Neural-network predictions:

At the ML-PBEsol + SOC level, RuRh2Ta (space group P4/mmm) shows a resistivity ρ at 300 K of 11.8 uOhm cm.
According to ML-r²SCAN, Cs<sub>2</sub>TiO<sub>4</sub> (010) (space group #62) (from the bulk band edges) has an ionization energy of 5.11 eV.
At the ML-r2SCAN with hybrid band edges level, the interface between Y<sub>0.9</sub>La<sub>0.1</sub>O<sub>1.29</sub>N<sub>0.14</sub> and 4H-SiC (remark: a learned potential made the glass; this method failed a lab check) shows a conduction band offset of Y<sub>0.9</sub>La<sub>0.1</sub>O<sub>1.29</sub>N<sub>0.14</sub> with respect to 4H-SiC of -0.10 eV.
At the ML-r²SCAN level, the (010) surface of Bi4PbO2 (space group Cmcm) shows a surface energy γ of 0.16 J/m^2.
At the ML-r2SCAN+rVV10 level, the nickel monoaluminide (110)/lanthanum phosphate (010) interface (remark: this method failed a lab check) shows a work of separation (WoS) of 0.58 J/m^2.
According to ML-HSE06, the (110) surface of Ra2SrSn2SeO9 (space group I213) (from the bulk band edges) has an ionization energy of 5.91 eV.
According to ML-r2SCAN+rVV10 with HSE06 band edges, hexagonal molybdenum ditelluride (0001) covered by praseodymium aluminate (10-14), lattice match 2 (remark: 4f levels left out) has a valence band offset of PrAlO<sub>3</sub> with respect to MoTe<sub>2</sub> of -2.58 eV.
At the ML-HSE06 + SOC level, the InAs<sub>0.1875</sub>P<sub>0.8125</sub>/In<sub>0.875</sub>Ga<sub>0.125</sub>P interface on AlAs(001) (remark: this method failed a lab check) shows a conduction band offset of In<sub>0.875</sub>Ga<sub>0.125</sub>P with respect to InAs<sub>0.1875</sub>P<sub>0.8125</sub> of 0.12 eV.